{"compound": "NaMgPSO3·9H2O", "space_group": "P21, #4", "method": "ML-r²SCAN+rVV10", "hole effective mass m_h* [m_e]": 17.9}